Learned estimates of DFT results for possibly hypothetical materials (not calculations)

| crystal | symmetry | functional | cohesive energy [eV atom⁻¹] |
|---|---|---|---|
| La4Pt2Hg | Cmcm, orthorhombic | ML-DFT-r2SCAN | 4.82 |
| MnN | Fm-3m | ML-DFT-r2SCAN | 4.54 |